Estimated by a model fitted to DFT

formula  method  remark  work of separation [J m⁻²]
Pt₃Sn(111)/YF₃(001)  surrogate r2SCAN+rVV10  this method failed a lab check: a work of adhesion's change between two substrates  0.6